Machine-learning estimates, not calculations

Q: What does surrogate HSE06 give for Si in place of one Al atom paired with substitutional Sn on the Al sublattice in wurtzite AlN (P63mc)?
A: The complex binding energy, Si_Al(+1) + Sn_Al(+1) → Si_Al–Sn_Al(+2) is -0.5 eV.

Task: estimate the ML-predicted HSE06 result for the B_Ga-C_i complex in wurtzite GaN.
Answer: binding energy at E_F = mid-gap 1.89 eV

Task: estimate the surrogate HSE06 result for Zr on Si's site next to interstitial O in 4H-SiC (P63mc) (remark: shallow levels aren't counted).
Answer: energy of the +1/0 transition above the valence band top 0.33 eV

Task: estimate the ML-predicted HSE06 result for the Na_Hf-Cu_i complex in monoclinic HfO2 (P21/c).
Answer: complex binding energy for total charge -4 0.05 eV

Q: What does ML-predicted HSE06 give for substitutional As on the O sublattice paired with I in place of one O atom in alpha-quartz SiO2?
A: The binding energy (positive if they attract) (As_O(+1) + I_O(+1) → As_O–I_O(+2)) is 0.16 eV.

Task: estimate the estimated HSE06 result for Be at a site normally held by B directly beside one Ca atom in place of a host B atom in c-BN.
Answer: stabilization energy of the pair in Be_B(-1) + Ca_B(+1) + h⁺ → Be_B–Ca_B(+1) 1.42 eV

Q: What does ML-predicted HSE06 give for C on La's site next to Hf on La's site in hexagonal La2O3 (P-3m1)?
A: The reaction energy gain for C_La(-5) + Hf_La(-1) → C_La–Hf_La(-6) is 0.74 eV.

Q: What does ML-r2SCAN give for F substituting O and migrating via a O vacancy [+3] in TiO2 (P42/mnm) (rutile)?
A: The diffusion barrier is 0.96 eV.

Q: What does ML-estimated HSE06 give for Ta occupying one Hf site in the first coordination shell of K substituting for Si in HfSiO4 (I41/amd)?
A: The binding energy, neutral complex from neutral partners is 4.51 eV.

Task: estimate the ML-HSE06 result for Si on N's site next to Sn on Si's site in beta-Si3N4 (P63/m) (remark: shallow levels aren't counted).
Answer: depth of the +3/+2 level below the CBM 4.73 eV

Task: estimate the ML-HSE06 result for the La_Ga-Mn_i pair in zinc-blende GaP.
Answer: binding energy with pair and constituents neutral 0.19 eV

Q: What does ML-HSE06 give for a lanthanum atom occupying a zirconium site paired with sodium on the hafnium site in HfZrO4 (Pc) (an ordered alloy) (remark: shallow levels aren't counted)?
A: The +1/0 charge-state transition energy above the VBM is 0.61 eV.

Q: What does ML-predicted HSE06 give for a vanadium interstitial next to a substitutional Se impurity at the P site in zincblende indium phosphide (F-43m) (remark: shallow levels aren't counted)?
A: The trap level E$_t$ − E$_v$ (2+/+) is 0.9 eV.

Task: estimate the estimated HSE06 result for a Co interstitial beside interstitial Co in diamond cubic Si (Fd-3m).
Answer: complex binding energy with E_F at the valence band's top -0.26 eV

Task: estimate the estimated HSE06 result for Cl on the As sublattice next to Ta substituting for Ga in cubic GaAs.
Answer: binding energy associated with Cl_As(0) + Ta_Ga(0) → Cl_As–Ta_Ga(0) 0.79 eV

Q: What does surrogate HSE06 give for O-site S with an adjacent O vacancy, q = +2 in Y2O3 (bixbyite)?
A: The migration barrier is 1.59 eV.

Q: What does ML-HSE06 give for interstitial N immediately neighbouring Zr occupying one Al site in alpha-Al2O3 (R-3c) (remark: shallow levels aren't counted)?
A: The 0/-1 ionization level above the VBM is 6.71 eV.

Q: What does estimated HSE06 give for the nearest-neighbour configuration of one Si atom in place of a host Ge atom and a single Sc atom replacing Ge in quartz-type GeO2 (remark: shallow levels aren't counted)?
A: The 0/-1 ionization level above the VBM is 1.78 eV.

Task: estimate the surrogate HSE06 result for a complex of Cl at an interstitial site and Cu occupying one Zr site at nearest-neighbour separation in monoclinic ZrO2 (P21/c) (remark: shallow levels aren't counted).
Answer: transition level below conduction band (-2/-3) 1.76 eV

Task: estimate the ML-predicted r2SCAN result for Cl hopping via vacancies in MgO (Fm-3m) (rock-salt, on O's site, paired with a vacancy of O, charge +1).
Answer: activation energy for migration 4.59 eV

Task: estimate the ML-estimated r2SCAN result for substitutional Br on the Ni sublattice diffusing with a Ni vacancy in orthorhombic NiSi.
Answer: migration barrier 2.19 eV

Task: estimate the surrogate HSE06 result for Cd substituting for Si and C occupying one Si site side by side in SiGe, ordered as zinc blende (the real alloy is random).
Answer: pair binding energy (C_Si(0) + Cd_Si(-2) → C_Si–Cd_Si(-2)) 0.27 eV

Task: estimate the ML-HSE06 result for the C_S-C_S pair in zinc-blende ZnS.
Answer: binding energy associated with C_S(-2) + C_S(-2) → C_S–C_S(-4) -1.42 eV

Task: estimate the estimated HSE06 result for Ti at a site normally held by W and the O-on-Se substitution on neighbouring sites in 2H-WSe2 (P63/mmc).
Answer: pair binding energy at total charge -1 0.39 eV

Task: estimate the surrogate r2SCAN result for Fe atom at an interstitial site carrying total charge 0 in LiTaO3 (rhombohedral).
Answer: migration barrier 0.87 eV

Q: What does surrogate HSE06 give for the Co interstitial directly beside O on the Te sublattice in zinc-blende CdTe (remark: shallow levels aren't counted)?
A: The transition level above valence band (+2/+1) is 0.22 eV.

Task: estimate the estimated r2SCAN result for Te_int, q = -2 in ZrSiO4 (I41/amd) (zircon-type).
Answer: long-range migration barrier 0.5 eV

Task: estimate the ML-predicted HSE06 result for mobile interstitial Lu, q = +3 in InGaZnO4 (ordered crystalline).
Answer: migration enthalpy 1.5 eV

Q: What does ML-HSE06 give for the Cu-on-Ca substitution adjacent to interstitial F in fluorite CaF2?
A: The binding energy of the neutral pair is 1.03 eV.

Task: estimate the surrogate HSE06 result for the first-neighbour pair formed by Sn substituting for Sc and substitutional Mo on the Sc site in bixbyite Sc2O3 (remark: shallow levels aren't counted).
Answer: +2/0 thermodynamic level (from VBM) 4.01 eV

Task: estimate the surrogate r2SCAN result for migration of interstitial niobium in C (Fd-3m) (diamond-cubic, charge 0).
Answer: migration barrier 2.95 eV

Q: What does ML-HSE06 give for substitutional Mo on the Sn site adjacent to interstitial Be in tetragonal SnO?
A: The neutral binding energy is 0.33 eV.